# A fitted model's guesses for real and hypothetical materials

[ML-r2SCAN+rVV10 with HSE06 band edges] GaSb(110) [F-43m]/Sr2SnS4(010) [Ama2] heterojunction: Ev(film) - Ev(substrate) = 2.01 eV
[ML-r2SCAN+rVV10 with HSE06 band edges] K2PdCl4(001) [P4/mmm]/NiO(100) [Fm-3m] heterojunction: Ev(film) - Ev(substrate) = -0.34 eV
[ML-r2SCAN+rVV10 with HSE06 band edges] RbHoS2(0001) [R-3m]/Ga2O3(100) [C2/m] heterojunction (remark: 4f levels left out): Ev(film) - Ev(substrate) = 3.77 eV
[ML-r2SCAN+rVV10 with HSE06 band edges] BaI2(001) [Pnma]/Ga2O3(100) [C2/m] heterojunction: Ev(film) - Ev(substrate) = 2.15 eV
[ML-r2SCAN+rVV10 with HSE06 band edges] Ge(100) [Fd-3m]/TaON(100) [P2_1/c] heterojunction: Ev(film) - Ev(substrate) = 2.79 eV
[ML-r2SCAN+rVV10 with HSE06 band edges] Ag2BaSnS4(100) [I222]/CaSO4(001) [Cmcm] heterojunction, coincidence cell 2: Ev(film) - Ev(substrate) = 3.49 eV
[ML-r2SCAN+rVV10 with HSE06 band edges] R32 Ga7Te10(01-12) on P4/nmm SnO(001): Ev(film) - Ev(substrate) = -0.47 eV
[ML-r2SCAN+rVV10 with HSE06 band edges] BiFeO3(11-20) [R3c]/MoTe2(0001) [P6_3/mmc] heterojunction: Ev(film) - Ev(substrate) = -1.72 eV
[ML-r2SCAN+rVV10 with HSE06 band edges] R-3m Bi2Se3(0001) on C2/m Ga2O3(100): Ev(film) - Ev(substrate) = 2.05 eV
[ML-r2SCAN+rVV10 with HSE06 band edges] P-3m1 Ba3MgNb2O9(0001) on P-4m2 InGaSb2(100) [zincblende (110)]: Ev(film) - Ev(substrate) = -2.36 eV
[ML-r2SCAN+rVV10 with HSE06 band edges] LiOH(001) [P4/nmm]/ZrO2(110) [P2_1/c] heterojunction: Ev(film) - Ev(substrate) = -1.33 eV
[ML-r2SCAN+rVV10 with HSE06 band edges] VS4(11-1) [C2/c]/GeAsSe(001) [Pnna] heterojunction: Ev(film) - Ev(substrate) = 0.48 eV
[ML-r2SCAN+rVV10 with HSE06 band edges] CdCN2(01-12) [R-3m]/PbF2(110) [Fm-3m] heterojunction, coincidence cell 2: Ev(film) - Ev(substrate) = 1.95 eV
[ML-r2SCAN+rVV10 with HSE06 band edges] AlSb(110) [F-43m]/BN(0001) [P6_3/mmc] heterojunction: Ev(film) - Ev(substrate) = 1.84 eV
[ML-r2SCAN+rVV10 with HSE06 band edges] Bi2O2S(021) [Pnnm]/WSe2(0001) [P6_3/mmc] heterojunction: Ev(film) - Ev(substrate) = -0.24 eV
[ML-r2SCAN+rVV10 with HSE06 band edges] KO(110) [Cmce]/BaTiO3(100) [P4mm] heterojunction: Ev(film) - Ev(substrate) = 0.94 eV
[ML-r2SCAN+rVV10 with HSE06 band edges] HfO2(100) [P4_2/nmc]/AlNbO4(20-1) [C2/m] heterojunction: Ev(film) - Ev(substrate) = -0.52 eV
[ML-r2SCAN+rVV10 with HSE06 band edges] TlBr(110) [Pm-3m]/KMgF3(110) [Pm-3m] heterojunction, coincidence cell 2: Ev(film) - Ev(substrate) = 4.20 eV
[ML-r2SCAN+rVV10 with HSE06 band edges] Ag2BaS2(0001) [P-3m1]/BaS3(101) [P-42_1m] heterojunction: Ev(film) - Ev(substrate) = 0.12 eV
[ML-r2SCAN+rVV10 with HSE06 band edges] LiBr(100) [Fm-3m]/KCl(100) [Fm-3m] heterojunction: Ev(film) - Ev(substrate) = 1.02 eV
[ML-r2SCAN+rVV10 with HSE06 band edges] P3121 Te(10-10) on R-3m Bi2Te2S(0001): Ev(film) - Ev(substrate) = 0.68 eV
[ML-r2SCAN+rVV10 with HSE06 band edges] Cs2HgO2(001) [I4/mmm]/Ag3PS4(110) [Pmn2_1] heterojunction: Ev(film) - Ev(substrate) = 0.96 eV
[ML-r2SCAN+rVV10 with HSE06 band edges] HfZrO4(001) [P2_1] [ferroelectric hafnia (100)]/GeTe(111) [Fm-3m] heterojunction: Ev(film) - Ev(substrate) = -4.52 eV
[ML-r2SCAN+rVV10 with HSE06 band edges] F-43m TiPtGe(110) on Ia-3 Lu2O3(110): Ev(film) - Ev(substrate) = 3.38 eV